Output of a DFT surrogate for materials that may not exist.

Task: estimate the ML-HSE06 with spin–orbit coupling result for the InGaAs (In fraction 0.8125)–In0.625Al0.25Ga0.125As0.8125P0.1875 heterointerface on InP(110).
Answer: estimated band gap E_g of In0.8125Ga0.1875As 0.442 eV

Task: estimate the ML-HSE06 with spin–orbit coupling result for ZnS0.9375Te0.0625/Ge0.96875Sn0.03125 on Ge(110).
Answer: estimated band gap E_g of ZnS0.9375Te0.0625 2.24 eV

Q: What does ML-HSE06 with spin–orbit coupling give for the InGaAs (In fraction 0.6875)–In0.9375Ga0.0625As0.25P0.75 heterointerface on AlSb(001)?
A: The estimated band gap E_g of In0.6875Ga0.3125As is 0.183 eV.

Q: What does ML-HSE06 with spin–orbit coupling give for the InP–In0.375Al0.25Ga0.375Sb heterointerface on InAs(001)?
A: The estimated band gap E_g of InP is 0.99 eV.